Estimated by a model fitted to DFT

The Zr_Ge-V_Ge complex in alpha-quartz GeO2 (space group P3121) was studied in estimated HSE06 (remark: shallow levels aren't counted), where its +1/0 level, VBM-referenced equals 1.1 eV.
Hf on Ga's site next to interstitial F in α-GaN was studied in surrogate HSE06 (remark: shallow levels aren't counted), where its transition level for +1/0 relative to the VBM equals 0.23 eV.
Within surrogate HSE, a vanadium interstitial defect complexed with a sulfur substitutional on oxygen in monoclinic hafnium oxide (space group P21/c) (remark: shallow levels aren't counted) is found to have a transition level above valence band (0/-1) of 4.76 eV.
The Co interstitial directly beside the Cu_i defect in A-type La2O3 was studied in ML-HSE06 (remark: shallow levels aren't counted), where its transition level above valence band (-1/-2) equals 4.84 eV.
Within ML-HSE06, a nearest-neighbor pair of Fe substituting for Ga and an As atom occupying an O site in β-Ga2O3 (remark: shallow levels aren't counted) is found to have a transition level for 0/-1 relative to the VBM of 2.86 eV.
The nearest-neighbour pair of the Nb-on-Al substitution and Re substituting for Al in wurtzite AlN (space group P63mc) was studied in estimated HSE06 (remark: shallow levels aren't counted), where its +1/0 thermodynamic level (from VBM) equals 3.7 eV.
Within estimated HSE06, F on O's site next to interstitial Na in quartz (SiO2) (space group P3221) (remark: shallow levels aren't counted) is found to have a +2/0 ionization level above the VBM of 3.79 eV.
A complex of Ag substituting for Ga and a Nb_Ga substitution in zinc-blende GaSb (space group F-43m) was studied in ML-HSE06 (remark: shallow levels aren't counted), where its ε(-1/-2) above the valence band maximum equals 0.36 eV.